Machine-learning estimates, not calculations

* PtCoO2 (0001) [R-3m] deposited on MoP (10-10) [P-6m2]: estimated r2SCAN+rVV10 work of separation per unit area 5.3 J/m^2